- Ac3YS2(001) surface (Pmma, no. 51): an ML model of the study of adsorption in HSE06 (starting from r2SCAN's structures) nitrogen adsorption energy calculated with the HSE06 hybrid functional -2.02 eV
- Hf2TiN3(116) surface (I4/mmm, no. 139): an ML model of the study of adsorption in HSE06 (starting from r2SCAN's structures) hydrogen adsorption energy calculated with the HSE06 hybrid functional -0.54 eV
- CuZnPbO4(10-3) surface (P21/c, no. 14): an ML model of the study of adsorption in HSE06 (starting from r2SCAN's structures) energy of adsorption of OH from the Heyd–Scuseria–Ernzerhof (HSE06) functional 1.13 eV
- AgZn4Al5(131) surface (C2/m, no. 12): ML-RPBE H adsorption energy (RPBE) 0.19 eV
- Tb5S4 (R-3m), (10-110) surface: ML-RPBE N adsorption energy (RPBE) -2.80 eV
- BaAuIn6(210) surface (P4/mmm, no. 123): ML-r2SCAN meta-GGA r2SCAN E_ad(OH) -0.88 eV
- V3Al2(001) surface (I4/mmm, no. 139): ML-RPBE H adsorption energy (RPBE) -0.27 eV
- Nb3Mo2Y2(001) surface (I4/mmm, no. 139): ML-BEEF-vdW, on RPBE's structures adsorption energy ΔE_H calculated with the BEEF-vdW functional -0.57 eV